compound & space group & case & functional & remark & (0/1-) acceptor level above the valence band [eV] \\
\hline
SnZnP₂ & I4̄2d & Mg-on-Zn substitution & ML-HSE06 & further charges may be stable & 2.00 \\
Al₄SbAs₃ & P4̄3m & Fe-on-Al substitution & ML-HSE06 & further charges may be stable & 0.64 \\
ZrSiO₄ & I4₁/amd & Al-on-Si substitution & ML-HSE06 & further charges may be stable & 0.61 \\
MgGeN₂ & Pna2₁ & N interstitial & ML-HSE06 & further charges may be stable & 2.85 \\
HgCu₂SiTe₃S & Cm & Al-on-Si substitution & ML-r2SCAN+rVV10 with HSE06 band edges & further charges may be stable & 0.01 \\
InAgSiTe₄ & I4̄ & In antisite on the Si site & ML-HSE06 & further charges may be stable & 0.07 \\
K₃BAs₂ & C2/c & Fe-on-K substitution & ML-r2SCAN+rVV10 with HSE06 band edges & further charges may be stable & 1.87 \\
Ba(OH)I & Pnma & N on O's site & ML-DD-RSH-CAM & further charges may be stable & 3.83 \\